The following values are all machine-learning estimates of the named functional's results, rather than calculations or measurements. Some random noise has been added.

Estimated DFT (r2SCAN) puts the segregation energy (final minus initial energy as the dopant leaves the semiconductor interior for the best interface site) for the Gd/SiGe(001) heterointerface hosting an extra Cr atom between lattice sites (remark: an idealized interface) at about -4.2 eV.
Within estimated r2SCAN+rVV10, the work of separation after relaxation for TiAl-ended Ti₃AlC(001) coated with K(110), with F impurities at 1.2e15 cm⁻² at the boundary (remark: this method has passed no lab check, and failed one on pairs that react) comes to about 0.3 J m-2.
With estimated DFT (r2SCAN), the dopant segregation energy (best interface site relative to the semiconductor interior, negative if the interface is preferred) for the As-on-Si substitution at the interface of NbGe₂ on Si(110) (remark: an idealized interface) is -0.99 eV.
Within estimated hybrid DFT (HSE06), the pair binding energy (neutral pair from neutral constituents, positive means attraction) for a pair made of sodium in an interstitial position and a magnesium substitutional on germanium in zincblende Si₀.₅Ge₀.₅ (alloy in an ordered configuration) comes to 1.7 eV.
Next is the B_i–Pd_La center in rhombohedral lanthanum aluminum oxide, where estimated hybrid DFT (HSE06) puts the E_bind (energy cost of separating the pair) for neutral defects at 4.9 eV.
Here the pair binding energy for neutral defects (positive = bound) for a vacancy of O next to Ca on Si's site in ZrSiO4 (I41/amd) is given by estimated hybrid DFT (HSE06) as about 8.06 eV.
For a zirconium interstitial neighboring bismuth substituting for cerium in fluorite CeO₂, the binding energy (positive if they attract) (between neutral defects) expected from estimated hybrid DFT (HSE06) is about 1.5 eV.
Estimated hybrid DFT (HSE06) puts the binding energy of the complex for neutral pair from neutral constituents (positive means attraction) for substitutional W paired with a Li interstitial defect in silicon at 1.2 eV.
Going by estimated r2SCAN+rVV10, the work of separation after relaxation for AgMg(110) deposited over Cl at 0.62 monolayer coverage on W₂B(101) (remark: this method has passed no lab check, and failed one on pairs that react) should be 0.93 J m-2.
For reference, the estimated hybrid DFT (HSE06) interstitial detachment energy (cost of moving the added interstitial far from the cluster, all species neutral) for the complex formed when N at an interstitial site joins the Ga2V complex in diamond cubic Si is 4.1 eV.
Entry for the Ni(111)/LaInO₃(100) interface after the addition of a sheet density of 1.4e15 B atoms per cm² (remark: this method failed a lab check: a work of adhesion's change between two substrates): estimated r2SCAN+rVV10 impurity-modified work of separation = 2.0 J m-2.
